{"formula": "BaSe (1 1 0) surface", "sg": "F-43m, cubic", "xc": "ML-r²SCAN+rVV10", "E_vac − E_VBM [eV]": 4.52}
{"formula": "TiSiO4 (1 0 0) surface", "sg": "I-4, tetragonal", "xc": "ML-r2SCAN", "E_vac − E_VBM [eV]": 8.49}
{"formula": "Cs2Cd2YB3N6 (1 1 3) surface", "sg": "Fmmm, orthorhombic", "xc": "ML-r2SCAN", "E_vac − E_VBM [eV]": 3.18}
{"formula": "InWO4Br (0 0 1) surface", "sg": "P4/nmm, tetragonal", "xc": "ML-r2SCAN", "E_vac − E_VBM [eV]": 7.83}